Estimated by a model fitted to DFT

ZnTe (space group F-43m), Si_Zn with a neighbouring V_Zn carrying total charge 0, zinc-blende; estimated r2SCAN; rate-limiting migration barrier: 1.77 eV